In0.625Ga0.375As0.5625P0.4375/Al0.25Ga0.75As0.0625Sb0.9375 on GaSb(001) by ML-HSE06 + SOC (remark: this method failed a lab check) → valence band offset ΔEv (positive if lower in Al₀.₂₅Ga₀.₇₅As₀.₀₆₂₅Sb₀.₉₃₇₅) -0.39 eV
CaTe₂Zn₄ (P4₂/mnm), v(Zn)⁰ defect, Zn-rich conditions by ML-DFT-PBEsol → formation enthalpy -0.21 eV
Ba3SiN3H (Cmce) by ML-DFT-r2SCAN → ion-clamped dielectric constant (r²SCAN) 5.46
Ba₂Sr₅Sn₃Pt₃ (P1) by ML-r²SCAN+rVV10 → B0 36.8 GPa
Al₁₃GaAs₂P₁₂ (P31m) by ML-r²SCAN+rVV10 → effective mass of electrons 0.39 mₑ
Y₂FeGaO₆ (Imma) by ML-DFT-r2SCAN → predicted energy gap 1.57 eV
ZrS₂ monolayer contacted by Au(100) by ML-r²SCAN+rVV10 → work of adhesion W_adh for rigid separation 0.73 J/m²
InNb₃O₆ (P4/mmm) by ML-DFT-r2SCAN → B0 117 GPa